# Neural-network predictions for real and hypothetical materials

ML-r2SCAN shifted to the HSE06 gap run on CsLiSrP2O7 (space group P21/c) finished: predicted offset of the absorption onset above the band gap = 0.975 eV
ML-r2SCAN shifted to the HSE06 gap run on CaSi3AgS2O11 (space group P-1) finished: predicted offset of the absorption onset above the band gap = 0.159 eV
ML-r2SCAN shifted to the HSE06 gap run on H5MgNaSr (space group C2/c) finished: predicted offset of the absorption onset above the band gap = 0.512 eV
ML-r2SCAN+U shifted to the HSE06 gap run on O6SeZn3 (space group Ima2) finished: predicted offset of the absorption onset above the band gap = 0.859 eV
ML-r2SCAN shifted to the HSE06 gap run on Fe2GaO4Sc (space group P-3m1) finished: predicted offset of the absorption onset above the band gap = 0.271 eV
ML-r2SCAN+U shifted to the HSE06 gap run on Ac3O8Sc2 (space group C2) finished: predicted offset of the absorption onset above the band gap = 0.111 eV
ML-r2SCAN+U shifted to the HSE06 gap run on orthorhombic dysprosium orthoaluminate (remark: 4f levels left out) finished: predicted offset of the absorption onset above the band gap = 0.214 eV
ML-r2SCAN+U shifted to the HSE06 gap run on LaN15Pd5Sr4 (space group C2/m) finished: predicted offset of the absorption onset above the band gap = 0.185 eV